These calculated values have been blurred a little, so none is exact.

In the approximate HSE06 description of a defect pair of a vacant N site and a Zn-on-Al substitution (Va_N–Zn_Al) in wurtzite AlN (P6_3mc), the binding energy (positive if bound) for Fermi level at the conduction band minimum is about 0.32 eV.
For a defect pair of a N-on-O substitution and a C-on-O substitution (N_O–C_O) in alpha-Al2O3 (remark: C_O–N_O(+5) may not be converged; C_O(+4) may not be converged), approximate PBE0 gives the binding energy (positive if bound) for C_O[4+] + N_O[1+] → (C_O–N_O)[5+] as 3.3 eV.
Modelling a defect pair of a vacant O site and a Ga-on-Ge substitution (Va_O–Ga_Ge) in rutile GeO2 (P4_2/mnm) with approximate HSE06, one finds that the binding energy (positive if bound) for Ga_Ge[1−] + Va_O[0] → (Ga_Ge–Va_O)[1−] is about 0.50 eV.
Next is a defect pair of a C-on-Ga substitution and a C-on-Ga substitution (C_Ga–C_Ga) in wurtzite GaN (P6_3mc), where approximate HSE06 puts the binding energy (positive if bound) for Fermi level in the middle of the gap at 0.81 eV.
With exchange and correlation described by approximate HSE06, the binding energy (positive if bound) for Ga_In[0] + Va_In[1+] → (Ga_In–Va_In)[1+] for Ga on In's site next to a vacancy of In in bixbyite In2O3 (Ia-3) (remark: the host may rearrange around Ga_In–v_In(+1); the host may rearrange around v_In(+1)) is 0.4 eV.
With the approximate r2SCAN functional, the binding energy (positive if bound) for C_Al[1+] + Va_Al[0] → (C_Al–Va_Al)[1+] for a defect pair of a vacant Al site and a C-on-Al substitution (Va_Al–C_Al) in alpha-Al2O3 (R-3c) (remark: v_Al can rearrange into a lower defect) works out to 2.01 eV.
Q: What is the approximate HSE06 binding energy (positive if bound) for Fermi level at the conduction band minimum for Al on Si's site next to Au on Si's site in diamond cubic Si (Fd-3m)? A: 0.5 eV.
We consider a defect pair of a Ta-on-Mo substitution and a N-on-S substitution (Ta_Mo–N_S) in 2H-MoS2 (P6_3/mmc), for which the approximate HSE06 binding energy (positive if bound) for Fermi level at the valence band maximum is 0.2 eV.
The predicted binding energy (positive if bound) for Fermi level in the middle of the gap for a defect pair of a H interstitial and a F-on-N substitution (H_i–F_N) in wurtzite GaN, using approximate HSE06, is about -0.06 eV.
For the binding energy (positive if bound) for Fermi level at the valence band maximum for a vacancy of Se next to a vacancy of W in 2H-WSe2 (P63/mmc), the approximate HSE06 value is about 2.10 eV.
What does approximate HSE06 give for the binding energy (positive if bound) for Fermi level at the conduction band minimum of a defect pair of a vacant Si site and a P-on-Si substitution (Va_Si–P_Si) in zinc-blende Si0.5Ge0.5 (alloy in an ordered configuration) (remark: P_Si–v_Si(-3) can rearrange into a lower defect; P_Si–v_Si can rearrange into a lower defect; P_Si(+1) can rearrange into a lower defect)? about 1.4 eV.
[approximate HSE06] The binding energy (positive if bound) for Mg_Hf[1+] + Sc_Hf[0] → (Mg_Hf–Sc_Hf)[1+] for a defect pair of a Sc-on-Hf substitution and a Mg-on-Hf substitution (Sc_Hf–Mg_Hf) in ordered Hf0.5Zr0.5O2 (Pc, alloy in an ordered configuration) (remark: the host may rearrange around Mg_Hf–Sc_Hf(+1); the host may rearrange around Mg_Hf(+1); a lower state of Mg_Hf(+1) may be missing) is about 1.04 eV.
The approximate HSE06 functional places the binding energy (positive if bound) for Al_Hf[0] + Sn_Hf[0] → (Al_Hf–Sn_Hf)[0] for a defect pair of a Sn-on-Hf substitution and an Al-on-Hf substitution (Sn_Hf–Al_Hf) in monoclinic HfO2 (P2_1/c) at -0.36 eV.
